Estimated by a model fitted to DFT

1. MoGe₂(100) [Pnma]/Th₂N₂Te(101) [I4/mmm] stack: estimated r2SCAN+rVV10 (remark: this method failed a lab check: work of separation) work of separation 1.23 J/m2
2. ScB₁₂(100) [Fm3̄m]/TaN(101̄0) [P6̄2m] stack: estimated r2SCAN+rVV10 work of separation 4.21 J/m2
3. Hf₃AlN(021) [Cmcm]/NbGa₃(112) [I4/mmm] stack: estimated r2SCAN+rVV10 work of separation 3.4 J/m2
4. I4/mmm TiH2(101) on P6/mmm HfB2(10-11): estimated r2SCAN+rVV10 work of separation 2.75 J/m2